HfGe3BrN5(201) surface (P2_1, monoclinic) / ML-DFT-r2SCAN / ionisation energy: 5.83 eV
InBO3(001) surface (Pnma, orthorhombic) / ML-DFT-r2SCAN / ionisation energy: 6.95 eV
BeCdSi2P4(102) surface (I-42m, tetragonal) / ML-DFT-r2SCAN / ionisation energy: 5.53 eV
MgYO(BO3) (Pnma), (101) surface / ML-DFT-r2SCAN / ionisation energy: 5.78 eV
C11H14Cl2O(100) surface (P2_1, monoclinic) / ML-r²SCAN+rVV10 / ionisation energy: 5.45 eV
Sr5ZnO6(100) surface (C2, monoclinic) / ML-r²SCAN+rVV10 / ionisation energy: 3.80 eV
CdSeO4 (Cmcm), (001) surface / ML-r²SCAN+U+rVV10 / ionisation energy: 7.45 eV
PbMg(CO3)2(10-14) surface (R-3, rhombohedral) / ML-r²SCAN+rVV10 / ionisation energy: 6.53 eV
Li3W2N5(100) surface (I4_1, tetragonal) / ML-r²SCAN+rVV10 / ionisation energy: 4.97 eV
NaTbTe2(0001) surface (R-3m, rhombohedral) / ML-r²SCAN+rVV10 (remark: 4f levels left out) / ionisation energy: 3.30 eV
AuGa3As2Se2(001) surface (P-4m2, tetragonal) / ML-DFT-r2SCAN / ionisation energy: 5.52 eV
ZnHfF6(01-12) surface (R-3, rhombohedral) / ML-r²SCAN+rVV10 / ionisation energy: 10.08 eV
MnCrVO6(110) surface (P4_2nm, tetragonal) / ML-DFT-r2SCAN / ionisation energy: 6.64 eV
Na7O3F(0001) surface (P-3m1, trigonal) / ML-DFT-r2SCAN / ionisation energy: 3.23 eV
Ba8Ca4Ta3Mn3N18 (P-1), (103) surface / ML-DFT-r2SCAN / ionisation energy: 1.93 eV
Be2SiGeN4(010) surface (Pmc2_1, orthorhombic) / ML-DFT-r2SCAN / ionisation energy: 6.33 eV
Sr2AgLiO6 (I4/m), (112) surface / ML-DFT-r2SCAN / ionisation energy: 5.87 eV
ScCeTe3 (P21/m), (001) surface / ML-r²SCAN+rVV10 / ionisation energy: 4.91 eV
Sr2ZnO3(20-1) surface (C2/c, monoclinic) / ML-DFT-r2SCAN / ionisation energy: 4.01 eV
HgAl4O7(110) surface (C2/c, monoclinic) / ML-DFT-r2SCAN / ionisation energy: 6.65 eV
Rb2SeCl4(101) surface (I4/mmm, tetragonal) / ML-r²SCAN+rVV10 / ionisation energy: 5.36 eV
GaGdO3(010) surface (Pna2_1, orthorhombic) / ML-r²SCAN+rVV10 / ionisation energy: 6.36 eV
C30H16CuN6O2 (P-1), (10-1) surface / ML-r²SCAN+rVV10 / ionisation energy: 5.21 eV
BiSb3O4Br4(100) surface (Amm2, orthorhombic) / ML-DFT-r2SCAN / ionisation energy: 6.71 eV